Estimates from a network trained on simulations for materials that may not exist (not simulated directly).

With ML-r²SCAN, we obtain for melt-quenched amorphous HfO2-SrO (molar ratio 63:37) (remark: a learned potential made the glass) a zero-frequency dielectric constant of 16. With ML-r²SCAN+rVV10, we obtain for LiRhO2 (0001) covered by YGe (111) (remark: this method failed a lab check) an interfacial work of separation of 1.0 J/m². With ML-r²SCAN, we obtain for Fe3Hf20Ir9Rh6Ru2 (P-3m1) a predicted electronic band gap of 0.0 eV. Calculations on Cu2ZnO3 (Pmmn) with ML-r²SCAN+U yield a me* of 4 m_e. Calculations on Si0.8Ba0.2O1.8 on 4H-SiC with ML-r²SCAN with hybrid band edges (remark: a learned potential made the glass; this method failed a lab check) yield an electron barrier height of 2.3 eV. With ML-r²SCAN+U, we obtain for Nb6V3O11 (P1) a heat of formation of -2.4 eV/atom. With ML-r²SCAN, we obtain for Ag2BaF2S2Sr (Cm) a static dielectric constant of 15. Calculations on the (010) surface plane of B2GdNi (Cmcm) with ML-r²SCAN yield an E_vac − EF of 2.7 eV. Calculations on GePaF7 (Cmme) with ML-r²SCAN+rVV10 yield a bulk modulus B of 41 GPa. Calculations on AuBO3 (R-3c) with ML-HSE yield a predicted electronic band gap of 2.2 eV. With ML-r²SCAN+rVV10, we obtain for AlMoZn (Cmcm) a predicted electronic band gap of 0.0 eV. Calculations on O5Y2Zr (C2/m) with ML-r²SCAN, quasi-harmonic to first order yield a r2SCAN-calculated average linear thermal expansivity at T = 300 K of 7 ppm/°C.